Y$_{8}$TiN$_{6}$ [R$\bar{3}$]; ML-hybrid DFT (HSE06); estimated band-gap energy 0.00 eV
amorphous Si$_{0.5}$La$_{0.5}$O$_{1.75}$; an ML model of a learned potential; mass per unit volume 4.55 g/cm3
amorphous Al44Ni43Y13 oxynitride with 13% N; ML-r2SCAN with HSE06's shift (remark: a learned potential made the glass; this method failed a lab check); estimated Tauc gap 4.03 eV
amorphous Al44Mg30Zr17Co9 oxide; ML-DFT (r2SCAN) (remark: a learned potential made the glass); zero-frequency dielectric constant 11.8
junction between La$_{0.5}$Y$_{0.5}$ScO$_{3}$ and strontium titanate, coherently strained to (001)-oriented Ba$_{0.5}$Pb$_{0.5}$TiO$_{3}$; an ML model of a dielectric-dependent hybrid + SOC (remark: this method failed a lab check); conduction band offset ΔE$_{c}$ (positive if lower in La$_{0.5}$Y$_{0.5}$ScO$_{3}$) -2.64 eV
amorphous AlTaO$_{x}$N$_{y}$ (Al:Ta = 53:47, O:N = 77:23); ML-r2SCAN+rVV10 (remark: a learned potential made the glass); per-atom formation energy -2.66 eV/atom
Tl$_{2}$SrCr$_{2}$O$_{8}$ [R$\bar{3}$m]; ML-GW (G0W0@r2SCAN); estimated band-gap energy 4.25 eV
Rb$_{2}$SnF$_{6}$ [P4/mnc]; ML-hybrid DFT (HSE06); estimated band-gap energy 7.61 eV
Sr$_{2}$PdAu$_{7}$ [P$\bar{4}$m2]; ML-DFT (r2SCAN); Drude plasma frequency 4.27 eV
Mg5Sc12Ir12Ru3 [P4/mmm]; ML-DFT (r2SCAN); elastic shear modulus 73 GPa
MgIn$_{3}$Ga$_{9}$P$_{14}$ [P$\bar{1}$], In–Ga exchange defect, charge: 0; ML-DFT (r2SCAN); formation energy of a pair of neighbouring anti-site defects -0.11 eV
amorphous Ge$_{0.26}$P$_{0.22}$S$_{0.52}$; ML-r2SCAN+rVV10 (remark: a learned potential made the glass); density (d) 2.75 g/cm3
monolayer gallium telluride/purple plague (111); ML-r2SCAN+rVV10; rigid work of separation 0.44 J/m²
C$_{15}$H$_{16}$N$_{5}$O$_{3}$ [P$\bar{1}$]; ML-r2SCAN+rVV10; estimated band-gap energy 2.30 eV
Sr$_{3}$Ca(O$_{2}$)$_{4}$ [P4/mmm]; ML-DFT (r2SCAN); K$_{0}$ 90 GPa
ScNi$_{4}$B$_{4}$ [P4$_{2}$/nmc]; ML-DFT (r2SCAN); estimated band-gap energy 0.00 eV
Y$_{2}$SiO [C2/c], (110) surface plane; ML-DFT (r2SCAN); electron work function 2.87 eV
LiGaO2 [R-3m], (01-18) surface; ML-DFT (r2SCAN); specific surface energy 0.94 J/m²
amorphous Ti60Nb40 oxide; ML-r2SCAN+rVV10 (remark: a learned potential made the glass); per-atom formation energy -3.10 eV/atom
Fe2IrSi [P4mm], (110) surface; ML-DFT (r2SCAN); electron work function 4.87 eV
cubic calcium telluride (100)/monoclinic SrBi$_{2}$O$_{4}$(100) junction; ML-r2SCAN+rVV10 (remark: this method failed a lab check); interface separation energy 0.33 J/m²
Sc$_{5}$Rh$_{4}$Cu [P4/mmm]; ML-DFT (r2SCAN); K$_{0}$ 136 GPa
TlMo$_{6}$S$_{8}$ [R$\bar{3}$], (11$\bar{2}$0) surface plane; ML-RPBE; E$_{ad}$ of O using RPBE 0.58 eV
amorphous Si-C-N-H (34 at.% C, 20 at.% N and 7 at.% H, balance Si, mass density 2.996 g cm⁻³); ML-DFT (r2SCAN) (remark: a learned potential made the glass); zero-frequency dielectric constant 11.0